Neural-network predictions for materials that may not exist (not first-principles results)

Sc2Se3Zr (space group P-3); ML-r2SCAN+rVV10; interband part of Im ε(ω) at a photon energy of 1 eV: 30.6
Ni2Rh2Pt5 (space group Fmmm); ML-DFT-r2SCAN; volume magnetization μ0M: 0.528 T